These calculated values have been blurred a little, so none is exact.

The approximate HSE06 E$_{b}$ for N$_\text{O}$ (q = +2) + N$_\text{O}$ (q = +2) -> (N$_\text{O}$–N$_\text{O}$) (q = +4) (> 0 is attractive) for a N–N defect pair (N$_\text{O}$–N$_\text{O}$) in rhombohedral perovskite lanthanum aluminate (remark: the host may rearrange around N_O(+2)) is 3.2 eV.
We report the approximate HSE06 metastable (0/−1) acceptor level below the conduction band for Ge on Y's site next to N on O's site in cubic Y2O3 (Ia-3) as 0.8 eV.
Here the E$_{b}$ for neutral pair from neutral constituents (> 0 is attractive) for a Si–vacancy defect pair (Si$_\text{Al}$–Va$_\text{Al}$) in zinc-blende aluminum arsenide (remark: Si_Al–v_Al can rearrange into a lower defect; v_Al can rearrange into a lower defect) is given by approximate HSE06 as 1.67 eV.
[approximate r²SCAN (VASP, relaxed, k points: 4)] The E$_{seg}$ (bulk → site) for substitutional C on Si site 1 (2 Ge and 2 Si neighbors) in layer 4 of the a-Ti$_{0.62}$(Si,Ge)0.38/Si$_{0.5}$Ge$_{0.5}$ interface (sample 1) is -0.06 eV.
The approximate r2SCAN solute–vacancy binding energy E$_{b}$ (E$_{b}$ > 0 for attraction) for vacancy-assisted diffusion of substitutional Ge on Cu sites in copper (Fm$\bar{3}$m, cubic, fcc) is about 0.3 eV.
